Machine-learning estimates, not calculations

formula  symmetry  system  functional  result
baddeleyite-type HfO<sub>2</sub>  -  defect pair of a Te-for-O substitution and an interstitial C atom  ML-predicted HSE06  E<sub>bind</sub> (Te<sub>O</sub> (q = 0) + C<sub>i</sub> (q = -2) -> (Te<sub>O</sub>–C<sub>i</sub>) (q = -2), positive = bound) 0.9 eV
monoclinic ZrO<sub>2</sub>  P2<sub>1</sub>/c  defect pair of a La-for-Zr substitution and an interstitial Mn atom  ML-HSE06  E<sub>bind</sub> (Fermi level at the host's own trapped hole's level, positive = bound) 0.23 eV